Values estimated by a neural network for real and hypothetical materials

With ML-r2SCAN with HSE06 band edges, we obtain for Ga-site Mn in ordered GaAs0.5P0.5 in R3m (in the growth that favours it most) (remark: further charges may be stable) a defect formation energy at mid-gap of 0.41 eV.

With ML-r2SCAN+rVV10 with HSE06 band edges, we obtain for Sn-site Ni in ordered SnSe0.5S0.5 in P2_1/m (in the growth that favours it most) (remark: further charges may be stable) a defect formation energy at mid-gap of 1.26 eV.

With ML-r2SCAN+rVV10 with HSE06 band edges, we obtain for Nd-site Zr in Nd2Te3 (neodymium telluride) in R-3m (in the growth that favours it most) (remark: further charges may be stable) a defect formation energy at mid-gap of 0.26 eV.

With ML-r2SCAN with HSE06 band edges, we obtain for an Y-on-Cu antisite defect in YCuTeS in P2_1/c (in the growth that favours it most) (remark: further charges may be stable) a defect formation energy at mid-gap of 2.71 eV.

Calculations on interstitial Se in spinel MgLu2Se4 (in the growth that favours it most) with ML-r2SCAN with HSE06 band edges (remark: further charges may be stable) yield a defect formation energy at mid-gap of 1.36 eV.

With ML-r2SCAN with HSE06 band edges, we obtain for interstitial Rb in Rb5GdO4 (rubidium gadolinium oxide) in Pbca (in the growth that favours it most) (remark: further charges may be stable) a defect formation energy at mid-gap of 0.24 eV.

With an ML model of the study of a defect (r2SCAN+rVV10, against HSE06's band edges), we obtain for Sn-site In in SnS2 (tin sulfide) in P6_3mc (remark: further charges may be stable) an E_f(defect) at EF = (EV + EC)/2 for the most favorable chemical potentials of 0.87 eV.

Calculations on a vacant Cu site in CuMg14BS16 in Cm (in the growth that favours it most) with ML-r2SCAN with HSE06 band edges (remark: further charges may be stable) yield a defect formation energy at mid-gap of -0.06 eV.

With ML-r2SCAN+rVV10 with HSE06 band edges, we obtain for Mo-site Zn in MoSeS in R3m (in the growth that favours it most) (remark: further charges may be stable) a defect formation energy at mid-gap of 2.85 eV.

With ML-r2SCAN with HSE06 band edges, we obtain for Te-site F in BeTe (beryllium telluride) in F-43m (in the growth that favours it most) (remark: further charges may be stable) a defect formation energy at mid-gap of 2.94 eV.

With ML-r2SCAN+rVV10 with HSE06 band edges, we obtain for Al on Mg's site in MgCd2ZnSe4 in I-4 (in the growth that favours it most) (remark: further charges may be stable) a defect formation energy at mid-gap of -0.56 eV.

Calculations on Mg on K's site in KMgF3 in Pm-3m (in the growth that favours it most) with ML-r2SCAN with HSE06 band edges (remark: further charges may be stable) yield a defect formation energy at mid-gap of -0.19 eV.